ScCa3P3S11 (P213) | ML-r²SCAN+D4 | estimated band gap: 3.0 eV
K2VO6P (P-1), one phosphorus and one vanadium atom with their lattice sites swapped, charge: 0 | ML-DFT (r2SCAN) | energy required to interchange two atoms on nearby lattice sites: 1.9 eV
molybdenum disilicide-type WSi2(110)–Ir(001) interface | ML-r²SCAN+rVV10 (remark: this method failed a lab check) | work of interfacial separation per unit area: 5.6 J m-2
HfSn on 4H-SiC(000-1) | ML-r²SCAN with HSE06 band edges (remark: this method failed a lab check) | n-type Schottky barrier height: 1.2 eV
CuZn(110)/ML Bi2Se3 contact | ML-r²SCAN+rVV10 with HSE06 band edges (remark: this method failed a lab check) | n-type Schottky barrier height: -0.8 eV
Ti2GeSi (Amm2) | ML-DFT (r2SCAN) | electrical resistivity at 300 K: 25 uOhm cm
film of a-Mg0.7Ti0.3O1.3 on GaN | ML-r²SCAN with hybrid band edges (remark: a learned potential made the glass; this method failed a lab check) | electron tunneling barrier: 1.2 eV
H2CaGeO4 (I-42m), H-on-Ge antisite (HGe), at the chemical potential limit most favorable to the defect | ML-r²SCAN with HSE06 band edges (remark: further charges may be stable) | midgap formation energy: 3.0 eV
Bi2In3TlAl2Rb2Sb4 (R3m) | ML-r²SCAN+rVV10 | CBM effective mass: 0.16 m_e
Ni6Fe3Mn(201) slab (P4/mmm) | ML-DFT (r2SCAN) | E_surf: 2.4 J m-2
KVO2(SO4) (P212121), K and V on each other's sites, charge: 0 | ML-DFT (r2SCAN) | energy required to interchange two atoms on nearby lattice sites: 4.0 eV
KNaSrHgSbAs (Pmc21) | ML-DFT (r2SCAN) | clamped-ion permittivity ε∞ computed with the r2SCAN functional: 10
Pb3Th(221) slab (Pm-3m) | ML-RPBE | RPBE-calculated nitrogen adsorption energy ΔE_N*: -0.9 eV
a-Sc2O3–SiO2 (48.1 mol% Sc2O3, 51.9 mol% SiO2) | ML-DFT (r2SCAN) (remark: a learned potential made the glass) | low-frequency dielectric constant: 13
LiSrSF (P4/nmm), vacancy on the S sublattice (VS) | ML-DD-RSH-CAM (remark: further charges may be stable) | charge-state transition level (0/-) referenced to the VBM: 5.3 eV
HgxZn1−xS (x = 0.25)/InxAl1−xAs (x = 0.25) heterojunction, pseudomorphic on GaSb(001) | ML-HSE06+SOC (remark: this method failed a lab check) | conduction band offset Ec(In0.25Al0.75As) − Ec(Hg0.25Zn0.75S): 0.7 eV